Predictions of a model fitted to DFT for materials that may not exist.

formula & space group & method & result \\
\hline
Ba$_{7}$RaPr$_{4}$Nb$_{4}$O$_{24}$ & R$\bar{3}$m & ML-r²SCAN & hydrostatic bulk modulus 123 GPa \\
barium cadmium vanadium oxide (BaCd$_{2}$V$_{2}$O$_{8}$) & P2 & ML-r²SCAN & strongest infrared line 802 cm-1 \\